Rough figures, taken from calculations and perturbed at random

We ran approximate HSE06 on substitutional Ge on the Si site next to the Cu_i defect in low quartz (SiO2) and found that its +2/+1 level, VBM-referenced is 1.41 eV.
We ran approximate HSE06 on N on O's site next to Y on Ge's site in quartz-type GeO2 (remark: N_O–Y_Ge can rearrange into a lower defect; the host may rearrange around N_O–Y_Ge(+1); the host may rearrange around N_O–Y_Ge(+2)) and found that its energy of the +2/+1 transition above the valence band top is 1.56 eV.
When the Au_Si substitutional defect directly beside the Na_i defect in silicon is calculated with approximate HSE06, the thermodynamic charge transition level (0/-1) from the valence band is 0.69 eV.
When a vacancy on the Ga sublattice next to the Mg-on-Ga substitution in β-Ga2O3 is calculated with approximate HSE06 (remark: Mg_Ga–v_Ga(-3) may not be converged; Mg_Ga–v_Ga(-4) may not be converged; Mg_Ga–v_Ga can rearrange into a lower defect), the position of the -3/-4 level above the VBM is 2.53 eV.
We ran approximate HSE06 on a complex of C substituting for N and Mg at an Al site in wurtzite AlN and found that its transition level above valence band (0/-1) is 1.41 eV.
When a complex of a silicon atom occupying a carbon site and a vacant carbon site in 4H-SiC is calculated with approximate HSE06 (remark: Si_C–v_C can rearrange into a lower defect), the location of ε(+2/+1) above the valence band edge is 1.16 eV.
We ran approximate HSE06 on a nearest-neighbor pair of Zr in place of one Hf atom and substitutional Al on the Hf sublattice in polar orthorhombic HfO2 and found that its ε(+1/0) referenced to the valence band edge is -0.23 eV.
We ran approximate HSE06 on the Ga_Cd-In_Cd complex in zinc-blende CdTe and found that its ε(+2/0) referenced to the valence band edge is 1.47 eV.
When the As_N-Ca_Ga pair in wurtzite GaN [P63mc] is calculated with approximate HSE06 (remark: As_N–Ca_Ga can rearrange into a lower defect), the E(0/-1) − E_VBM is 1.24 eV.
We ran approximate HSE06 on a nearest-neighbor pair of a V_B vacancy and C substituting for N in bulk hexagonal BN (remark: C_N–v_B(+1) can rearrange into a lower defect; C_N–v_B can rearrange into a lower defect) and found that its +1/-1 level, VBM-referenced is 2.79 eV.
We ran approximate HSE06 on the nearest-neighbour configuration of one N atom in place of a host O atom and Si occupying one Y site in cubic Y2O3 [Ia-3] and found that its position of the +3/+2 level above the VBM is 2.72 eV.
We ran approximate HSE06 on a nitrogen vacancy beside a C_Si substitution in β-Si3N4 [P63/m] (remark: C_Si–v_N can rearrange into a lower defect) and found that its ε(-1/-2) referenced to the valence band edge is 4.25 eV.
When a nearest-neighbor pair of Si substituting for Zr and N at an O site in monoclinic ZrO2 is calculated with approximate HSE06, the position of the +3/+2 level above the VBM is 1.66 eV.
When Ga at a site normally held by As and O occupying one As site side by side in zinc-blende GaAs is calculated with approximate HSE06, the thermodynamic 0/-1 level above the valence band is 0.37 eV.
We ran approximate HSE06 on a single N atom replacing S adjacent to substitutional Cl on the S site in 2H-MoS2 and found that its transition level above valence band (0/-1) is 1.29 eV.
When a Ti_Al substitution in α-Al2O3 is calculated with approximate HSE06, the E(0/-1) − E_VBM is 6.2 eV.